Rough figures, taken from calculations and perturbed at random

Si occupying one Zn site next to Ag at a site normally held by Zn in wurtzite ZnO was studied in approximate HSE06, where its E_B (neutral) equals 2.33 eV. A single F atom replacing O directly beside C on the O sublattice in α-Al2O3 was studied in approximate HSE06 (remark: C_O–F_O(+7) has rearranged away from the named sites; C_O–F_O(+7) may not be converged; C_O(+6) may not be converged), where its Fermi-level-dependent binding energy at the valence band's top equals -2 eV. Within approximate HSE06, a nearest-neighbor pair of a Mg atom occupying a Cu site and Cl substituting for O in Cu2O [Pn-3m] (remark: Cl_O–Mg_Cu can rearrange into a lower defect) is found to have a pair binding energy (Cl_O(+1) + Mg_Cu(+1) → Cl_O–Mg_Cu(+2)) of -0.67 eV. Within approximate HSE06, a nearest-neighbor pair of Y on the Hf site and a La atom occupying a Hf site in HfSiO4 [I41/amd] (remark: a lower state of La_Hf–Y_Hf(+1) may be missing) is found to have a binding energy when E_F lies at the valence band's top of -0.01 eV. A complex of Mg in place of one Hf atom and W substituting for Hf in monoclinic HfO2 was studied in approximate HSE06, where its energy lowering upon pairing, Mg_Hf(-2) + W_Hf(+1) → Mg_Hf–W_Hf(-1) equals 0.42 eV. A complex of substitutional Be on the Ga site and an extra H atom between lattice sites at nearest-neighbour separation in β-Ga2O3 was studied in approximate HSE06, where its complex binding energy for total charge 0 equals 0.93 eV. A complex of Hf on the Al sublattice and Si on the Al sublattice at nearest-neighbour separation in wurtzite AlN was studied in approximate HSE06 (remark: the host may rearrange around Hf_Al–Si_Al(-2)), where its binding energy of the pair in charge state -2 equals 1.61 eV. A single F atom replacing O with one Mo atom in place of a host In atom as its nearest neighbour in bixbyite In2O3 was studied in approximate HSE06, where its energy gain upon F_O(+1) + Mo_In(+2) → F_O–Mo_In(+3) equals -0.8 eV. The first-neighbour pair formed by Ga substituting for Zr and Sc at a site normally held by Zr in monoclinic ZrO2 was studied in approximate HSE06 (remark: the host may rearrange around Ga_Zr–Sc_Zr(0)), where its binding energy (positive if they attract) (between neutral defects) equals 1.62 eV. The 1NN complex of one Mg atom in place of a host Al atom with a vacant O site in rhombohedral LaAlO3 [R-3c] was studied in approximate HSE06, where its binding energy for E_F pinned at the conduction band's bottom equals 0.42 eV. Within approximate HSE06, Ge on Si's site next to Mg on Si's site in α-quartz SiO2 [P3221] (remark: the host may rearrange around Ge_Si–Mg_Si(+1); the host may rearrange around Mg_Si(+1); a lower state of Mg_Si(+1) may be missing) is found to have a binding energy (positive if they attract) (Ge_Si(0) + Mg_Si(+1) → Ge_Si–Mg_Si(+1)) of 0.06 eV. The N_O substitutional defect and the O vacancy side by side in cubic Sc2O3 [Ia-3] was studied in approximate HSE06, where its defect-pair binding energy for N_O(-1) + v_O(0) → N_O–v_O(-1) equals -0.04 eV.